Learned estimates of DFT results for possibly hypothetical materials (not first-principles results):

- Cd4ZnMg3Se8 (I-42d), (102) surface: ML-r²SCAN+rVV10 E_vac − E_VBM 6.19 eV
- Bi3SnIn5 (P-43m), (211) surface: ML-r²SCAN+rVV10 specific surface energy 0.50 J/m2
- Co9PdSn2 (P4/mmm): ML-r2SCAN meta-GGA plasma frequency 4.76 eV
- C12H8Cl3NO2S (P-1): ML-r2SCAN meta-GGA optical dielectric constant calculated with r2SCAN 2.94
- NaKFrSb (P-3m1), T = 300 K: ML-r²SCAN+rVV10 κ_lat without phonon-isotope scattering 0.73 W/m-K
- ordered Zn0.75Mg0.25S (I-42m), S vacancy hopping, ion charge: -2, path: the easiest: ML-r²SCAN on a learned potential's paths E_mig 1.47 eV
- AsMgS2 (Pnma), (001) surface: ML-r²SCAN+rVV10 E_vac − E_VBM 5.73 eV
- Co2ZnGa (I4/mmm), (114) surface: ML-r2SCAN meta-GGA specific surface energy 1.76 J/m2
- crystalline Mo3HfC4/a-Al2O3: ML-r2SCAN meta-GGA (remark: a learned potential made the glass; this method failed a lab check) EWF 4.08 eV
- K2SrNb6F18 (R-3): ML-r2SCAN meta-GGA CBM effective mass 32 m₀
- TiN (100)/1L-HfSe2 contact: ML-r²SCAN+rVV10 unrelaxed work of adhesion 0.90 J/m2
- Y4SiSe3 (Cmmm), (101) surface: an ML model of the study of adsorption in HSE06 (starting from r²SCAN's structures) H adsorption energy (HSE06) -0.03 eV
- Ni6VMn2K2O11 (P-3m1), Mn vacancy hopping, ion charge: 1, path: the easiest: ML-r²SCAN on a learned potential's paths E_mig 1.56 eV
- P2O5 (P21/m), P vacancy: ML-r²SCAN+rVV10 with HSE06 band edges (remark: further charges may be stable) transition level ε(0/+) measured from the VBM 1.87 eV
- ordered ZnTe0.75Se0.25 (P-43m), C on the Se site, optimal growth conditions for forming the defect: ML-r²SCAN+rVV10 with HSE06 band edges (remark: further charges may be stable) formation energy with the Fermi level at midgap 3.08 eV
- InAs (100) with a PtZn overlayer: ML-r2SCAN meta-GGA areal energy density of the interface 0.88 J/m2
- Ta2MgO6 (P-31m): ML-HSE06 hybrid DFT estimated Eg 5.30 eV
- crystalline AgCu/a-ZrO2: ML-r2SCAN meta-GGA (remark: a learned potential made the glass; this method failed a lab check) EWF 4.10 eV
- V10KS16 (P2/c), (100) surface: ML-r2SCAN meta-GGA specific surface energy 0.25 J/m2
- Ru7IrB16 (R-3c): ML-r2SCAN meta-GGA modulus of elasticity in shear 179 GPa
- Pm-3m SrHg(110) on Fm-3m MgO(100): ML-r²SCAN+rVV10 (remark: this method failed a lab check) work of separation W_sep 0.51 J/m2
- Zn2SiTe4 (I-4), carriers: electrons: ML-HSE06 with spin-orbit coupling where it matters, over all directions CBM effective mass 0.40 m₀
- Cu16Fe3Mn3 (P2/c), Fe–Cu exchange defect, charge: 0: ML-r2SCAN meta-GGA swap energy ΔE_swap for two nearby atoms -0.13 eV
- GaAs (110) with a VN overlayer: ML-r2SCAN meta-GGA areal energy density of the interface 1.07 J/m2
- CsNdTiO4 (P4/nmm): ML-r2SCAN meta-GGA B0 82 GPa
- Im-3m Ta(110) on Pm-3m BaMoO3(100): ML-r²SCAN+rVV10 (remark: this method failed a lab check) work of separation W_sep 3.28 J/m2
- SbInW2O8 (P2/c), neutral W vacancy defect, W-rich chemical potentials: ML-r2SCAN meta-GGA E_f 5.94 eV
- SnSrGeO5 (C2/m): ML-r2SCAN meta-GGA static relative permittivity 11.1
- MgOHBr (P3m1): ML-r2SCAN meta-GGA B0 39.0 GPa
- Ga2InAl3La (R3m), (01-12) surface: ML-r2SCAN meta-GGA specific surface energy 0.78 J/m2
- monoclinic SrBi2O4 (100) on an orthorhombic CsPbBr3 (010) substrate: ML-r²SCAN+rVV10 with HSE06 band edges valence band lineup (film measured from the substrate) -0.74 eV
- amorphous SiO2/HfO2 with an oxide layer of 50% La and 50% W: ML-r2SCAN meta-GGA (remark: a learned potential made the glass; this method failed a lab check; the HfO2 is largely crystalline) change in threshold voltage -0.418 V